{"formula": "orthorhombic Ga2GdN3(1 1 0) slab", "sg": "Cmc2_1", "case": "from the bulk band edges", "xc": "ML-r2SCAN", "ionisation energy [eV]": 4.41}
{"formula": "monoclinic Zr3MgBa2C3N6O6(1 0 -1) slab", "sg": "P2_1", "case": "from the bulk band edges", "xc": "ML-HSE06", "ionisation energy [eV]": 6.07}
{"formula": "Y2Sc4O9", "sg": "P63cm", "case": "(11-20) surface, from the bulk band edges", "xc": "ML-r²SCAN+U", "ionisation energy [eV]": 5.83}
{"formula": "orthorhombic GaYO3(1 2 1) slab", "sg": "Pnma", "case": "from the bulk band edges", "xc": "ML-HSE06", "ionisation energy [eV]": 8.11}
{"formula": "orthorhombic WNa5O4N(1 0 0) slab", "sg": "Cmc2_1", "case": "from the bulk band edges", "xc": "ML-r2SCAN", "ionisation energy [eV]": 3.47}
{"formula": "Sr2TaO4Cl", "sg": "Pbcm", "case": "(010) surface, from the bulk band edges", "xc": "ML-r2SCAN", "ionisation energy [eV]": 6.69}
{"formula": "monoclinic Na4P2Se6(1 1 -1) slab", "sg": "P2_1/c", "case": "from the bulk band edges", "xc": "ML-HSE06", "ionisation energy [eV]": 5.58}
{"formula": "hexagonal RbMgCO3F(10-10) slab", "sg": "P-62m", "case": "from the bulk band edges", "xc": "ML-HSE06", "ionisation energy [eV]": 7.29}
{"formula": "monoclinic In7BiSb2Te6(1 0 -1) slab", "sg": "C2", "case": "from the bulk band edges", "xc": "ML-r2SCAN", "ionisation energy [eV]": 5.00}
{"formula": "tetragonal GaPd2Zr2Sb(0 0 1) slab", "sg": "I-42d", "case": "from the bulk band edges", "xc": "ML-r2SCAN", "ionisation energy [eV]": 4.40}
{"formula": "tetragonal In5AgS8(0 0 1) slab", "sg": "P-42m", "case": "from the bulk band edges", "xc": "ML-r²SCAN+rVV10", "ionisation energy [eV]": 5.92}
{"formula": "monoclinic ZrY2O5(1 0 0) slab", "sg": "P2_1/c", "case": "from the bulk band edges", "xc": "ML-HSE06", "ionisation energy [eV]": 6.38}
{"formula": "Zn2BPN4", "sg": "I-4", "case": "(110) surface, from the bulk band edges", "xc": "ML-r2SCAN", "ionisation energy [eV]": 6.48}
{"formula": "tetragonal CdSiAs2 (cadmium silicon diarsenide)", "sg": "I-42d", "case": "(0 0 1) facet, from the bulk band edges", "xc": "ML-HSE06", "ionisation energy [eV]": 5.52}
{"formula": "CuScSnTe3", "sg": "Pnma", "case": "(111) surface, from the bulk band edges", "xc": "ML-HSE06", "ionisation energy [eV]": 4.78}
{"formula": "tetragonal Ga3InSb4(1 0 1) slab", "sg": "I-42m", "case": "from the bulk band edges", "xc": "ML-HSE06", "ionisation energy [eV]": 4.61}
{"formula": "trigonal Ce2Cs2SeS3(10-10) slab", "sg": "P31m", "case": "from the bulk band edges", "xc": "ML-HSE06", "ionisation energy [eV]": 3.48}
{"formula": "tetragonal VO(AsO4) (vanadyl arsenate)", "sg": "P4/n", "case": "(1 0 0) facet, from the bulk band edges", "xc": "ML-HSE06", "ionisation energy [eV]": 9.85}
{"formula": "FeNbO4", "sg": "Cmcm", "case": "(001) surface, from the bulk band edges", "xc": "ML-r²SCAN+U", "ionisation energy [eV]": 6.87}
{"formula": "monoclinic TeB2F8(1 1 -1) slab", "sg": "C2/c", "case": "from the bulk band edges", "xc": "ML-HSE06", "ionisation energy [eV]": 9.40}
{"formula": "tetragonal ZnB2Se4(0 0 1) slab", "sg": "I-42m", "case": "from the bulk band edges", "xc": "ML-r²SCAN+rVV10", "ionisation energy [eV]": 5.63}
{"formula": "orthorhombic InYBa2Te5(1 1 0) slab", "sg": "Cmc2_1", "case": "from the bulk band edges", "xc": "ML-HSE06", "ionisation energy [eV]": 5.31}
{"formula": "monoclinic C21H15F2NO(1 0 0) slab", "sg": "P2_1", "case": "from the bulk band edges", "xc": "ML-r2SCAN", "ionisation energy [eV]": 5.29}
{"formula": "monoclinic MgV2O6 (magnesium metavanadate)", "sg": "C2/m", "case": "(2 0 1) facet, from the bulk band edges", "xc": "ML-r²SCAN+U", "ionisation energy [eV]": 9.10}